Estimated by a model fitted to DFT

| compound | space group | case | functional | result |
|---|---|---|---|---|
| β-Ga2O3 | - | nearest-neighbor pair of La at a Ga site and a Cd atom occupying a Ga site | ML-HSE06 | binding energy for Cd_Ga(+1) + La_Ga(0) → Cd_Ga–La_Ga(+1) 0.32 eV |
| wurtzite ZnO | P63mc | Fe-on-Zn substitution with the Na_Zn substitutional defect as its nearest neighbour | ML-HSE06 | energy lowering upon pairing, Fe_Zn(0) + Na_Zn(-1) → Fe_Zn–Na_Zn(-1) 0.08 eV |
| zinc-blende BAs | - | nearest-neighbour pair of Sn occupying one B site and a single Lu atom replacing B | estimated HSE06 | association energy for Lu_B(0) + Sn_B(+1) → Lu_B–Sn_B(+1) -0.14 eV |
| zinc-blende GaSb | - | complex of N substituting for Sb and interstitial K at nearest-neighbour separation | estimated HSE06 | E_B (neutral) 0.13 eV |
| α-quartz SiO2 | - | gallium on the silicon site next to substitutional tin on the silicon sublattice | ML-estimated HSE06 | fixed-charge binding energy for Ga_Si(+1) + Sn_Si(0) → Ga_Si–Sn_Si(+1) 0.17 eV |
| hafnon, HfSiO4 | - | extra Na atom between lattice sites immediately neighbouring substitutional C on the Si site | surrogate HSE06 | binding energy (positive if they attract) (C_Si(+1) + Na_i(+1) → C_Si–Na_i(+2)) 0.41 eV |
| diamond cubic Si | Fd-3m | single Si interstitial in the first coordination shell of P at a site normally held by Si | ML-estimated HSE06 | complex binding energy with E_F at the conduction band's bottom 1.51 eV |
| diamond-cubic Ge | Fd-3m | nearest-neighbor pair of Zn on the Ge site and Ga substituting for Ge | surrogate HSE06 | pair binding energy at total charge -3 -0.88 eV |
| bixbyite In2O3 | Ia-3 | substitutional Sb on the In sublattice beside Ga at an In site | ML-estimated HSE06 | binding energy of the pair in charge state +2 0.07 eV |
| zinc-blende AlAs | - | F interstitial next to a Mn interstitial | ML-HSE06 | pair binding energy at total charge 0 0.78 eV |
| cubic BN | - | Hf_B substitution next to Zn on the B site | ML-estimated HSE06 | binding energy (positive if they attract) (Fermi level at the valence band's top) 0.34 eV |
| 4H-SiC | - | substitutional aluminum on the silicon sublattice paired with a F_C substitution | estimated HSE06 | binding energy (positive if they attract) (Fermi level at the valence band's top) 2.13 eV |
| monoclinic HfO2 | - | vacancy of O next to interstitial Li | ML-predicted HSE06 | stabilization energy of the pair in v_O(-1) + Li_i(+1) → v_O–Li_i(0) 1.24 eV |
| wurtzite GaN | - | H at an interstitial site as a nearest neighbour of one Y atom in place of a host Ga atom | ML-estimated HSE06 | binding energy in the neutral charge state 0.54 eV |
| zircon (ZrSiO4) | - | Lu on Si's site next to P on O's site | surrogate HSE06 | binding energy of the pair in charge state 0 1.15 eV |
| hexagonal La2O3 | - | nearest-neighbor pair of a Cr atom at an interstitial site and Mg replacing a La atom | ML-estimated HSE06 | binding energy (Fermi level at mid-gap) 1.15 eV |
| α-Al2O3 | - | nearest-neighbour configuration of Li at a site normally held by Al and the O interstitial | estimated HSE06 | binding energy (positive if they attract) (Li_Al(-2) + O_i(-2) → Li_Al–O_i(-4)) -0.89 eV |
| β-Si3N4 | P63/m | Si interstitial next to the Ca-on-Si substitution | surrogate HSE06 | binding energy (positive if they attract) (Fermi level at mid-gap) 3.44 eV |
| tetragonal SrTiO3 | I4/mcm | C at a site normally held by O with La occupying one Sr site as its nearest neighbour | surrogate HSE06 | binding energy for E_F pinned at mid-gap -0.14 eV |
| monoclinic ZrO2 | P21/c | Hf atom occupying a Zr site next to In replacing a Zr atom | surrogate HSE06 | binding energy of the complex formed via Hf_Zr(0) + In_Zr(-1) → Hf_Zr–In_Zr(-1) 0.01 eV |
| rhombohedral LaAlO3 | - | N substituting for O with the K_La substitutional defect as its nearest neighbour | ML-predicted HSE06 | binding energy when E_F lies at the valence band's top 1.11 eV |
| zinc-blende GaP | - | C in place of one Ga atom paired with a Na atom at an interstitial site | surrogate HSE06 | Fermi-level-dependent binding energy at the valence band's top -0.21 eV |
| ZB InP | - | missing In atom next to interstitial F | estimated HSE06 | energy released by the reaction v_In(0) + F_i(-1) → v_In–F_i(-1) 1.16 eV |
| rutile TiO2 | - | Ga_Ti substitutional defect and Ca occupying one Ti site on neighbouring sites | ML-predicted HSE06 | complex binding energy for total charge -3 -0.07 eV |
| bixbyite Sc2O3 | - | F on O's site next to Fe on Sc's site | surrogate HSE06 | energy lowering upon pairing, F_O(+1) + Fe_Sc(-1) → F_O–Fe_Sc(0) 0.59 eV |
| diamond | - | complex of the In-on-C substitution and C at an interstitial site at nearest-neighbour separation | ML-estimated HSE06 | complex binding energy for total charge 0 3.33 eV |
| wurtzite AlN | P63mc | substitutional lanthanum on the aluminum sublattice next to sulfur at a nitrogen site | ML-predicted HSE06 | binding energy of the neutral pair 0.23 eV |
| zinc-blende CdTe | - | substitutional Sr on the Cd site as a nearest neighbour of an interstitial H atom | ML-estimated HSE06 | binding energy (positive if they attract) (Sr_Cd(0) + H_i(-1) → Sr_Cd–H_i(-1)) 0.17 eV |
| HfZrO4 | Pc | missing O atom beside a P atom occupying a Zr site, an ordered alloy | ML-estimated HSE06 | fixed-charge binding energy (q = -2) 1.43 eV |
| wurtzite BeO | P63mc | F_i interstitial beside S on the O site | ML-estimated HSE06 | fixed-charge binding energy for S_O(+1) + F_i(+1) → S_O–F_i(+2) 2.4 eV |
| rutile GeO2 | - | Se at a site normally held by O with the Cu_Ge substitutional defect as its nearest neighbour | ML-predicted HSE06 | binding energy (attraction positive) for Cu_Ge(-3) + Se_O(0) → Cu_Ge–Se_O(-3) 0.67 eV |
| bixbyite Y2O3 | - | nearest-neighbor pair of a Sb atom occupying an Y site and Ge in place of one Y atom | ML-estimated HSE06 | fixed-charge binding energy (q = -3) 0.28 eV |